As2 Ca1 Ni2(001) (space group I4/mmm) | ML-r2SCAN | work function 2.4 eV
Hf0.55Y0.45O0.744N0.687 glass | ML-r2SCAN with HSE06's shift (remark: a learned potential made the glass; this method failed a lab check) | estimated Tauc gap 3.3 eV
strontium zirconate (100) [Pm-3m] with a HfMo2(110) [Fd-3m] overlayer | ML-r2SCAN+rVV10 with HSE06 band edges (remark: this method failed a lab check) | electron barrier 1.1 eV
Mg6Ag5 (space group Immm) | ML-r2SCAN | shear modulus 26 GPa
platinum(111) coating on molybdenum disilicide-structured molybdenum disilicide (101) | ML-r2SCAN+rVV10 (remark: this method failed a lab check) | work of separation 4.5 J/m²
Cl1 O1 Sc1 (space group Pmmn), Cl vacancy | ML-HSE06 (remark: further charges may be stable) | transition level above valence band (+1/0) 4.7 eV
Al1 Mg12 Rh9 Zn6 (space group R3m) | ML-r2SCAN | plasma frequency 3.9 eV
Hf1 Ru5 Ta4 (space group P4/mmm) | ML-r2SCAN | plasma frequency 4.6 eV